Estimates, from a fitted model

ML-estimated fundamental gap [electronvolts]
Mn(NCSe)2 3.85
AsPb5AuS4I8 1.37
Cd3YScS6 (R-3c) 2.37
LuZnGaNi3O7 3.21
Cs2Hg0.2Cd0.8Se2H4O2 2.69
Mn1.97Sn0.03MoO6 1.64
CeBeAsO 1.07
Ba2GaScS5 2.87
BeCu1.94Ag0.06GeS4 2.50
TbSe3 0.93
Na2Ca3S4O12 5.49
Si(SO3)2 6.77
ErV2SbO8 1.79
ZrKTlS3 1.80
Hg3Se1.53S0.47Br2 2.13
HoSbPt 0.16